Surrogate-model predictions

[ML-estimated r2SCAN+rVV10] C2/m BiSe2(100) on P4mm BaTiO3(100): work of separation = 0.64 J/m²
[ML-estimated r2SCAN+rVV10] Li(100) grown on Ba₅Nb₄O₁₅(0001) (remark: this method failed a lab check: work of separation): work of separation = 1.49 J/m²
[ML-estimated r2SCAN+rVV10] Hf₂Si(101) grown on HoTl(110): work of separation = 2.57 J/m²
[ML-estimated r2SCAN+rVV10] HfMo₂(100) grown on HfSi(210): work of separation = 4.54 J/m²
[ML-estimated r2SCAN+rVV10] F-43m VFeSb(110) on P4mm BaTiO3(110): work of separation = 2.01 J/m²
[ML-estimated r2SCAN+rVV10] hexagonal CdS(0001)B grown on CdBr₂(0001) [4H polytype]: work of separation = 0.3 J/m²
[ML-estimated r2SCAN+rVV10] YMg(110) grown on SrMg₂As₂(0001) (remark: this method failed a lab check: work of separation): work of separation = 1.18 J/m²
[ML-estimated r2SCAN+rVV10] IrO₂(100) grown on Ta₅B₆(010): work of separation = 4.08 J/m²